ML-DFT (r2SCAN) predicts that SiCuTeZn (space group #216) has a formation energy of 0.08 eV per atom.

ML-r2SCAN+D4 gives CaAu5Si2 (space group Immm) a shear modulus of 25.2 GPa.